# A fitted model's guesses

ML-r2SCAN run on yttrium bismuth oxide Y3BiO3 in C2/m, (010) facet finished: mean in-plane tensile surface stress = 0.48 N/m
ML-r2SCAN run on magnesium rhodium bismuth boride Mg2Rh5BiB2 in P4/mbm, (101) facet finished: mean in-plane tensile surface stress = 1.67 N/m
ML-r2SCAN+rVV10 run on strontium zinc sulfide SrZnS2 in Pnma, (101) facet finished: mean in-plane tensile surface stress = 0.03 N/m
ML-r2SCAN run on Si2ZnBi in Fm-3m, (110) surface finished: mean in-plane tensile surface stress = 1.12 N/m
ML-r2SCAN run on radium lutetium silver oxide RaLuAgO3 in P2_1/m, (011) facet finished: mean in-plane tensile surface stress = 0.37 N/m
ML-r2SCAN run on strontium palladium oxide SrPdO3 in C2/m, (010) facet finished: mean in-plane tensile surface stress = 0.42 N/m
ML-r2SCAN run on Sr-Rh-Ag compound Sr2RhAg3 in R-3m, (10-11) facet finished: mean in-plane tensile surface stress = 1.55 N/m
ML-r2SCAN run on magnesium niobium oxide MgNb6O15 in Cm, (011) facet finished: mean in-plane tensile surface stress = 1.03 N/m
ML-r2SCAN run on Pm2CrSi2Au4 in P2, (12-3) facet finished: mean in-plane tensile surface stress = 1.15 N/m
ML-r2SCAN run on Mo-Pt compound Mo5Pt4 in I4/m, (100) facet finished: mean in-plane tensile surface stress = 2.58 N/m
ML-r2SCAN run on Tb2NF3 in P6_3/mmc, (0001) facet finished: mean in-plane tensile surface stress = 1.88 N/m
ML-r2SCAN+rVV10 run on barium scandium hafnium sulfide Ba2ScHfS6 in Fm-3m, (110) facet finished: mean in-plane tensile surface stress = 0.10 N/m